Properties predicted by machine learning for real and hypothetical materials (not simulated directly).

[ML-r²SCAN] Al4Ga3Ag16Ge2Au8 (space group P-1): bulk/shear modulus ratio = 4.31
[ML-r²SCAN] Ca2Nb3Si4 (space group C2/m): bulk/shear modulus ratio = 1.64
[ML-r²SCAN] ScTaHf2O8 (space group I-4m2): bulk/shear modulus ratio = 3.07
[ML-r²SCAN] Pd2Si (space group P-3m1): bulk/shear modulus ratio = 3.45